# A fitted model's guesses (not simulated directly)

Calculations on amorphous Ta0.7Si0.19Te0.11O2.35 with ML-r²SCAN+rVV10 (remark: a learned potential made the glass) yield a Young's modulus of 80 GPa.
Calculations on amorphous H0.63In0.14C0.12N0.11 (density 2.166 g/cm³) with ML-r²SCAN+rVV10 (remark: a learned potential made the glass) yield a Young's modulus of 101 GPa.